Predictions of a model fitted to DFT for real and hypothetical materials (not simulated directly):

ML-DFT (r2SCAN) predicts that a neutral Cu vacancy in LuCu₃Ga₂Ru₂O₁₂ [Pn3̄] has a M_tot(with vacancy) − M_tot(pristine) of 2.23 Bohr magnetons.
ML-DFT (r2SCAN) predicts that CuPtZnGe₂ [I4̄m2] has a wavelength of the reflectance dip of 544 nm.
ML-r²SCAN+rVV10 gives the (10-11) surface of RbScS2 [R-3m] (from the bulk band edges) an electron affinity χ of 2.1 eV.
ML-DFT (r2SCAN) gives Hf₃Mg₁₀In₄Ru₆Au₉ [P6̄2m] an energy of the lowest plasmon mode of 13 eV.
an ML model of an independent-particle absorption spectrum (r²SCAN+rVV10, shifted to HSE06's gap) predicts that NaAlS₂ [I4̄2d] has an index of refraction at 589 nm of 2.1.
ML-HSE06+SOC predicts that the In₀.₂₅Al₀.₇₅Sb/GaSb heterojunction, coherently strained to (110)-oriented InAs has an estimated bandgap of In₀.₂₅Al₀.₇₅Sb of 1.1 eV.
ML-DFT (r2SCAN) predicts that PdCu₃Zn₄ [I4/mmm] has a Curie-Weiss temperature θCW of 98 K.
ML-r²SCAN+rVV10 predicts that ZnBeTe₂ [I4̄2d] (300 K) has a τ_median of heat-conducting phonons of 95 ps.
ML-r²SCAN+rVV10 predicts that Fm3̄m ScN(100) on a Fm3̄m Cu(100) substrate has a d_min (film–substrate) of 2.1 Å.
ML-DFT (r2SCAN) gives Pt2Hf [I4/mmm] a Fermi-surface rms average of vF of 6.7 ×10⁵ m/s.
ML-r²SCAN+rVV10 shifted to the HSE06 gap predicts that K₄RbCl₅ [R3̄m] has an α_direct at λ = 589 nm of 0 per μm.
ML-DFT (r2SCAN) gives Sc3RuPt2 [P4/mmm] an imaginary part of the dielectric function at 633 nm of 12.
ML-DFT (PBEsol) predicts that Ta₄InPt₂ [I4/mmm] has a V/N of 18 Å³ per atom.
ML-DFT (r2SCAN) gives CuRuO₃ [P1̄] a min(E_non-FM) − EFM of -44 meV per magnetic atom.
ML-hybrid DFT (HSE06) predicts that the Zn₃Te₂S (133̄) surface [Cc] (from the bulk band edges) has an electron affinity χ of 3.5 eV.
ML-r²SCAN+U predicts that SrCr₂(P₂O₇)₂ [P1̄] has a phonon free energy at 298 K of 76 meV atom⁻¹.
ML-DFT (r2SCAN) predicts that Gd₂Mg₂O₅ [C2] has a splitting between the top valence band and the next same-spin band of 0.11 eV.
ML-r²SCAN+rVV10 gives NaAgAs₂Se₄ [Pc] (300 K) a median mean free path (MFP) of heat-conducting phonons of 10 nm.
ML-r²SCAN+rVV10 gives amorphous Al43Hf37Si20 oxynitride with 32% N (remark: a learned potential made the glass) an average coordination number of the cations of 4.9.
ML-r²SCAN+rVV10 predicts that K₆Zn₂HgBi₄ [Pm] has a phonon free energy at 1000 K of -579 meV atom⁻¹.
ML-HSE06+SOC predicts that the Zn₀.₅₆₂₅Cd₀.₄₃₇₅Se/InSb heterojunction, coherently strained to (110)-oriented InP has an estimated bandgap of InSb of 0.11 eV.
ML-r²SCAN+rVV10 gives Ca₂IrRh [R3m] a minimum reflectance of the dip of 38 %.
ML-DFT (r2SCAN) gives Sr9Ti7O20 [P31m] an E_coh per atom of 6.2 eV atom⁻¹.
ML-DFT (r2SCAN) predicts that Sc₂Hf₃Al₂ [C2/m] has a Debye velocity of 2.8 km/s.